Predictions of a model fitted to DFT for possibly hypothetical materials (not calculations).

Formula & Space group & Theory & Remark & Result \\
\hline
Cu$_2$CsSi$_2$Se$_2$S & Pca2$_1$, no. 29 & ML-r2SCAN+rVV10 & - & Tr(κ$_L$)/3 of the isotopically pure material at 300 K (BTE, r2SCAN functional) 0.72 W/m-K \\
amorphous Be2Ga2O5 on AlGaAs2 & - & ML-r2SCAN with hybrid band edges & a learned potential made the glass; this method failed a lab check & electron injection barrier 0.33 eV \\